Estimates, from a fitted model

Table. ML-estimated band gap [eV].
Bi₀.₀₅Sb₁.₉₅Se₃ = 1.1
In0.57Ga0.43P = 1.9
P(AgTe)₃ = 1.3
In₀.₉Ga₀.₀₃As₀.₉₇P₀.₁ = 0.57
Bi₀.₂Sb₀.₈F₃ = 4.5
CsBr0.25I0.75 = 6.1
Na₆PS₅Cl = 3.4
RbTa(HO₂)₂ = 4.7
Co₂Te₂.₇Se₀.₃O₈ = 3.4
Na₂Cd₀.₈Hg₀.₂Ge₂S₆ = 2.8
Na₂La₂Yb₂Se₈O₃₁ = 3.8
EuP₂BiO₈ = 2.9
Cu₂.₁Ge₀.₄₇₇Se₄Si₀.₄₃Sn₀.₀₅₃Zn₁.₀₄ = 1.6
Cr₃S₃.₆Se₀.₄ = 1.1
BaPr₄N₂Cl₈ = 3.9
Sn₀.₉₄Pt₀.₀₆SiO₄ = 4.3